Machine-learning estimates, not calculations

When a hexagonal Sm (0001)/orthorhombic Hf3AlN (021) junction is calculated with ML-r²SCAN+rVV10, the work of interfacial separation is 2.88 J m⁻².
We ran ML-r²SCAN+rVV10 on a cubic TmAu (111)/hexagonal Na3As (0001) junction (remark: this method failed a lab check: work of separation) and found that its work of interfacial separation is 1.33 J m⁻².
When a bcc Na (100)/γ-Sr2GeSe4 (100) junction is calculated with ML-r²SCAN+rVV10 (remark: this method failed a lab check: work of separation), the work of interfacial separation is 0.9 J m⁻².
We ran ML-r²SCAN+rVV10 on a rhombohedral B6As (0001)/orthorhombic TlI (010) junction and found that its work of interfacial separation is 0.9 J m⁻².
When a hexagonal Dy (10-10)/hexagonal TaB2 (10-12) junction is calculated with ML-r²SCAN+rVV10, the work of interfacial separation is 3.87 J m⁻².
When a monoclinic Te2O5 (001)/tetragonal CuGaTe2 (110) junction is calculated with ML-r²SCAN+rVV10, the work of interfacial separation is 0.48 J m⁻².
We ran ML-r²SCAN+rVV10 on a tetragonal NbTe4 (100)/MoSi2-type OsAl2 (001) junction (remark: this method failed a lab check: work of separation) and found that its work of interfacial separation is 1.1 J m⁻².
We ran ML-r²SCAN+rVV10 on an orthorhombic Pd2B (110)/tetragonal MoO2 (101) junction and found that its work of interfacial separation is 1.8 J m⁻².
We ran ML-r²SCAN+rVV10 on an orthorhombic SrHfO3 (010)/rock-salt LiI (100) junction and found that its work of interfacial separation is 0.98 J m⁻².
We ran ML-r²SCAN+rVV10 on P63/mmc NbSe2(0001) on Imm2 Cu2GeTe3(101) and found that its work of interfacial separation is 0.6 J m⁻².
When a SiC (111)B (F-43m)/tetragonal HfO2 (101) junction is calculated with ML-r²SCAN+rVV10, the work of interfacial separation is 2.67 J m⁻².
We ran ML-r²SCAN+rVV10 on a tetragonal Ta2Ni (110)/hexagonal Co (0001) junction and found that its work of interfacial separation is 5.13 J m⁻².